Approximate values from a learned model for possibly hypothetical materials (not simulated directly):

When substitutional N on the Te site in ordered LaMg1.5Hg0.5AgTe4 [#160] (at the chemical potential limit most favorable to the defect) is calculated with ML-r2SCAN+rVV10 with HSE06 band edges (remark: further charges may be stable), the defect formation enthalpy with the Fermi energy at midgap is 2.57 eV.